Rough figures, taken from calculations and perturbed at random.

Method: approximate r2SCAN+rVV10; property: work of separation; structure: the orthorhombic W₂C(010)/bcc Nb(110) interface; value: 5.7 J/m².
Here the work of separation for Cu(001) on NiSi(210) (MnP structure) is given by approximate r2SCAN+rVV10 as 3.9 J/m².
For a system consisting of the cubic ZrN(100)/monazite NdPO₄(010) interface (remark: this method failed a lab check: work of separation), the approximate r2SCAN+rVV10 work of separation is about 0.81 J/m².
In approximate r2SCAN+rVV10, the work of separation associated with Mo(110)/YOF(0001) (remark: this method failed a lab check: a work of adhesion's change between two substrates) is about 0.7 J/m².
Applied to K(110) on V-ended V2AlC(0001) (211 MAX structure), approximate r2SCAN+rVV10 gives the work of separation as about 1.1 J/m².
At the approximate r2SCAN+rVV10 level, the work of separation for the rock-salt NdSb(100)/orthorhombic RbO(001) interface (remark: this method failed a lab check: work of separation) is about 0.1 J/m².
Using approximate r2SCAN+rVV10, we find that the work of separation for Cu(111) on V2O5(001) (shcherbinaite structure) (remark: this method failed a lab check: a work of adhesion's change between two substrates) is 0.9 J/m².
Estimated work of separation for I4/mmm Bi2O2Se(112) on F-43m BP(111)B (approximate r2SCAN+rVV10): about 1.2 J/m².
For the trigonal PtSe₂(0001)/c-BN(110) interface (remark: this method failed a lab check: work of separation), approximate r2SCAN+rVV10 gives the work of separation as 0.48 J/m².
Turning to the orthorhombic CoGe₂(110)/tetragonal CdGeAs₂(100) interface (remark: this method failed a lab check: work of separation), the approximate r2SCAN+rVV10 work of separation amounts to 2.26 J/m².
Using approximate r2SCAN+rVV10, we find that the work of separation for the L-Mg₂NF(001)/orthorhombic RuP₂(101) interface is 0.99 J/m².
Within the approximate r2SCAN+rVV10 approximation, the work of separation for the hexagonal Ti₂GaC(0001)/InSe(0001) (P6₃/mmc) interface (remark: this method failed a lab check: work of separation) takes the value about 2.23 J/m².
Property: work of separation; system: the monoclinic ZrSe₃(001)/tetragonal ZrO₂(001) interface; approximate r2SCAN+rVV10 value: 0.3 J/m².
